# Output of a DFT surrogate for real and hypothetical materials (not simulated directly)

| Compound | Space group | Functional | Remark | Result |
|---|---|---|---|---|
| Mg4Ge12BiAu4 | P-3 | ML-DFT-r2SCAN | - | G-modulus 26.9 GPa |
| amorphous SnGaWOx (Sn:Ga:W = 49:28:23) | - | ML-r2SCAN+rVV10 | a learned potential made the glass | Young's modulus 96 GPa |
| Li2BeNi8H24Pd2F2 | P-1, #2 | ML-DFT-PBEsol | - | predicted band-gap energy 0.00 eV |
| amorphous Si-Y-Al-O-N (cation ratio Si:Y:Al = 35:33:32, N/(N+O) = 0.31) | - | ML-DFT-r2SCAN | a learned potential made the glass | ΔE_form -2.66 eV/atom |